Machine-learning estimates, not calculations

Calculations on oxygen in place of one selenium atom paired with oxygen on the selenium site in 2H-WSe2 with ML-predicted HSE06 yield a binding energy (positive if they attract) (Fermi level at mid-gap) of 0.16 eV.